amorphous W52Sr27Ge21 oxide by ML-r²SCAN (remark: a learned potential made the glass) → total dielectric constant (electronic + ionic) 9
(In2O3)0.538(SnO2)0.308(GeO2)0.154 glass by ML-r²SCAN (remark: a learned potential made the glass) → total dielectric constant (electronic + ionic) 15
amorphous Si89H11 at 2.188 g/cm³ by ML-r²SCAN (remark: a learned potential made the glass) → total dielectric constant (electronic + ionic) 15
Co84N7H9 glass (at.%, 2.334 g/cm3) by ML-r²SCAN (remark: a learned potential made the glass) → total dielectric constant (electronic + ionic) 14
(SrO)0.659(Ta2O5)0.138(PbO)0.144(Bi2O3)0.06 glass by ML-r²SCAN (remark: a learned potential made the glass) → total dielectric constant (electronic + ionic) 16
Hf0.84Lu0.16O1.47N0.3 glass by ML-r²SCAN (remark: a learned potential made the glass) → total dielectric constant (electronic + ionic) 21
B13C9N24O54 glass (at.%, 1.889 g/cm3) by ML-r²SCAN (remark: a learned potential made the glass) → total dielectric constant (electronic + ionic) 5.7
(Al2O3)0.389(In2O3)0.198(PbO)0.286(ZrO2)0.127 glass by ML-r²SCAN (remark: a learned potential made the glass) → total dielectric constant (electronic + ionic) 14
Ge15Se34S51 glass (at.%) by ML-r²SCAN (remark: a learned potential made the glass) → total dielectric constant (electronic + ionic) 6.0
amorphous Zn6S94 by ML-r²SCAN (remark: a learned potential made the glass) → total dielectric constant (electronic + ionic) 5.2
amorphous Zr81Y13La6 oxide by ML-r²SCAN (remark: a learned potential made the glass) → total dielectric constant (electronic + ionic) 23
(ZrO2)0.631(La2O3)0.19(HfO2)0.179 glass by ML-r²SCAN (remark: a learned potential made the glass) → total dielectric constant (electronic + ionic) 24
(GeO2)0.528(Ta2O5)0.227(SiO2)0.245 glass by ML-r²SCAN (remark: a learned potential made the glass) → total dielectric constant (electronic + ionic) 9
ScO0.66N0.56 glass by ML-r²SCAN (remark: a learned potential made the glass) → total dielectric constant (electronic + ionic) 24
SnO2–ZnO–Ga2O3 glass (89.1 mol% SnO2, 7.3 mol% ZnO, 3.6 mol% Ga2O3) by ML-r²SCAN (remark: a learned potential made the glass) → total dielectric constant (electronic + ionic) 15
amorphous B41Se44S15 by ML-r²SCAN (remark: a learned potential made the glass) → total dielectric constant (electronic + ionic) 7.3
Ge13Sb50Se37 glass (at.%) by ML-r²SCAN (remark: a learned potential made the glass) → total dielectric constant (electronic + ionic) 32
amorphous Si58C33H9 at 2.323 g/cm³ by ML-r²SCAN (remark: a learned potential made the glass) → total dielectric constant (electronic + ionic) 13
Mg22Sb27Se51 glass (at.%) by ML-r²SCAN (remark: a learned potential made the glass) → total dielectric constant (electronic + ionic) 21
amorphous In43Sn29Hf28 oxide by ML-r²SCAN (remark: a learned potential made the glass) → total dielectric constant (electronic + ionic) 17
(SiO2)0.696(GeO2)0.217(Al2O3)0.087 glass by ML-r²SCAN (remark: a learned potential made the glass) → total dielectric constant (electronic + ionic) 4.5
Si0.68Hf0.32O0.94N0.71 glass by ML-r²SCAN (remark: a learned potential made the glass) → total dielectric constant (electronic + ionic) 10
TiO2–ZrO2–HfO2 glass (86 mol% TiO2, 9 mol% ZrO2, 5 mol% HfO2) by ML-r²SCAN (remark: a learned potential made the glass) → total dielectric constant (electronic + ionic) 31
In28Te19Se53 glass (at.%) by ML-r²SCAN (remark: a learned potential made the glass) → total dielectric constant (electronic + ionic) 22